Approximate values: calculated results with some random noise added.

The electron barrier from ScN into GaSe obtained with approximate r2SCAN+rVV10 with HSE06 band edges for the ε-GaSe(0001)/cubic ScN(100) interface is -0.82 eV.
Result for the orthorhombic PbBr₂(001)/monoclinic As₂Te₃(001) interface, approximate r2SCAN+rVV10 with HSE06 band edges level, electron barrier from As₂Te₃ into PbBr₂: 1.07 eV.
For the pyrochlore-type La₂Zr₂O₇(110)/cubic SrTiO₃(110) interface, the electron barrier from SrTiO₃ into La₂Zr₂O₇ at the approximate r2SCAN+rVV10 with HSE06 band edges level of theory is 1.99 eV.
In the approximate r2SCAN+rVV10 with HSE06 band edges description of the cubic CsPbCl₃(100)/cubic ZnTe(110) interface, the electron barrier from ZnTe into CsPbCl₃ is -1.14 eV.
We consider the cubic HfO₂(111)/tetragonal HgI₂(001) interface, for which the approximate r2SCAN+rVV10 with HSE06 band edges electron barrier from HgI₂ into HfO₂ is 3.2 eV.
Within approximate r2SCAN+rVV10 with HSE06 band edges, the electron barrier from HfS₃ into Cu₂O for Pn-3m Cu2O(110) on P21/m HfS3(001) comes to about 0.26 eV.
Using approximate r2SCAN+rVV10 with HSE06 band edges, we find that the electron barrier from GeS into InN for the hexagonal InN(101̄0)/orthorhombic GeS(100) interface is about -1.8 eV.
The approximate r2SCAN+rVV10 with HSE06 band edges data give the electron barrier from Gd₃NbO₇ into SrWO₄ for I41/a SrWO4(001) on Cmcm Gd3NbO7(010) (remark: 4f levels left out) as 0.10 eV.
For the orthorhombic SrCaGe(100)/cubic SrS(100) interface, the electron barrier from SrS into SrCaGe at the approximate r2SCAN+rVV10 with HSE06 band edges level of theory is about 0.30 eV.
The electron barrier from CsPbCl₃ into BaSiO₃ obtained with approximate r2SCAN+rVV10 with HSE06 band edges for the high-temperature BaSiO₃(001)/cubic CsPbCl₃(100) interface is 2.53 eV.
Applied to the orthorhombic In₄Te₃(100)/rhombohedral RbYS₂(101̄4) interface, approximate r2SCAN+rVV10 with HSE06 band edges gives the electron barrier from RbYS₂ into In₄Te₃ as -0.4 eV.
If approximate r2SCAN+rVV10 with HSE06 band edges is used for the cubic pyrochlore Ca₂Nb₂O₇(110)/cubic ZnS(110) interface, the resulting electron barrier from ZnS into Ca₂Nb₂O₇ is about -0.47 eV.
Based on approximate r2SCAN+rVV10 with HSE06 band edges, the electron barrier from BaNiF₆ into Sc₂O₃ for Ia-3 Sc2O3(100) on R-3m BaNiF6(10-10) is estimated at 3.3 eV.
The electron barrier from MoO₃ into Na₃PaF₈ for I4/mmm Na3PaF8(001) on Pnma MoO3(100), according to approximate r2SCAN+rVV10 with HSE06 band edges, is about 5.0 eV.
What does approximate r2SCAN+rVV10 with HSE06 band edges give for the electron barrier from BiOF into SrTiO₃ of the cubic SrTiO₃(100)/tetragonal BiOF(001) interface? about -0.10 eV.
The electron barrier from ZrO₂ into SrZrO₃ that approximate r2SCAN+rVV10 with HSE06 band edges assigns to the cubic SrZrO₃(110)/cubic ZrO₂(110) interface is about -0.48 eV.
